Surrogate-model predictions for materials that may not exist (not calculations)

[ML-r²SCAN] ZnO(0001)–NbNi3 interface: interfacial energy = 0.77 J/m²
[ML-r²SCAN] Pd8Mn3Y21Ba24 (C2/m, #12): ω_p = 1.18 eV